ML-r2SCAN predicts that a PdTe/Si(001) stack, with interfacial Bi has an interfacial energy σ of 0.55 J/m².
ML-r2SCAN gives V3Ir on β-Ga2O3(001) an interfacial energy σ of 0.64 J/m².
ML-r2SCAN predicts that an YIr<sub>2</sub>/GaSb(001) stack has an interfacial energy σ of 0.50 J/m².
ML-r2SCAN gives a Zr<sub>3</sub>In/CdS(0001) stack an interfacial energy σ of -1.24 J/m².
ML-r2SCAN predicts that a NbH<sub>2</sub>/Si(111) stack, with interfacial Ca has an interfacial energy σ of 0.47 J/m².
ML-r2SCAN predicts that a TiIr/ZnO(0001) stack has an interfacial energy σ of -3.00 J/m².
ML-r2SCAN gives a ZrRh<sub>3</sub>/CdZnTe<sub>2</sub>(001) stack an interfacial energy σ of 0.52 J/m².
ML-r2SCAN predicts that a VGe<sub>2</sub>/ZnS(110) stack has an interfacial energy σ of 1.08 J/m².